amorphous Zr0.8Ti0.2O2 on 4H-SiC was studied in ML-r2SCAN with hybrid band edges (remark: a learned potential made the glass; this method failed a lab check), where its conduction band offset Ec(Zr0.8Ti0.2O2) − Ec(4H-SiC) equals 0.05 eV. Within ML-r2SCAN with hybrid band edges, amorphous Ti0.9Ca0.1O1.9 on GaN (remark: a learned potential made the glass; this method failed a lab check) is found to have a conduction band offset Ec(Ti0.9Ca0.1O1.9) − Ec(GaN) of 0.72 eV. Within ML-r2SCAN with hybrid band edges, an amorphous Zn2Y2O5/InGaP2 gate stack (remark: a learned potential made the glass; this method failed a lab check) is found to have a conduction band offset Ec(Zn2Y2O5) − Ec(InGaP2) of 0.67 eV. Within ML-r2SCAN with hybrid band edges, amorphous Ti0.6Y0.4O1.8 on Si (remark: a learned potential made the glass; this method failed a lab check) is found to have a conduction band offset Ec(Ti0.6Y0.4O1.8) − Ec(Si) of 0.58 eV. Within ML-r2SCAN with hybrid band edges, an amorphous AlPrO3/InSb gate stack (remark: a learned potential made the glass; this method failed a lab check; 4f levels left out) is found to have a conduction band offset Ec(AlPrO3) − Ec(InSb) of 3.30 eV. an amorphous Sn0.8P0.2O2.1/GaN gate stack was studied in ML-r2SCAN with hybrid band edges (remark: a learned potential made the glass; this method failed a lab check), where its conduction band offset Ec(Sn0.8P0.2O2.1) − Ec(GaN) equals -0.58 eV. an amorphous Ge3N4/GaN gate stack was studied in ML-r2SCAN with hybrid band edges (remark: a learned potential made the glass; this method failed a lab check), where its conduction band offset Ec(Ge3N4) − Ec(GaN) equals 0.43 eV. amorphous Al2Zr2Te7 on 4H-SiC was studied in ML-r2SCAN with hybrid band edges (remark: a learned potential made the glass; this method failed a lab check), where its conduction band offset Ec(Al2Zr2Te7) − Ec(4H-SiC) equals 0.42 eV. amorphous Tb2O3 on InP was studied in ML-r2SCAN with hybrid band edges (remark: a learned potential made the glass; this method failed a lab check; 4f levels left out), where its conduction band offset Ec(Tb2O3) − Ec(InP) equals 2.16 eV. an amorphous AlN/4H-SiC gate stack was studied in ML-r2SCAN with hybrid band edges (remark: a learned potential made the glass; this method failed a lab check), where its conduction band offset Ec(AlN) − Ec(4H-SiC) equals 0.23 eV. an amorphous Ga0.5Si0.5O1.5P0.17/Si gate stack was studied in ML-r2SCAN with hybrid band edges (remark: a learned potential made the glass; this method failed a lab check), where its conduction band offset Ec(Ga0.5Si0.5O1.5P0.17) − Ec(Si) equals 1.30 eV. an amorphous Y0.7P0.3O1.8/Ge7Sn gate stack was studied in ML-r2SCAN with hybrid band edges (remark: a learned potential made the glass; this method failed a lab check), where its conduction band offset Ec(Y0.7P0.3O1.8) − Ec(Ge7Sn) equals 3.76 eV.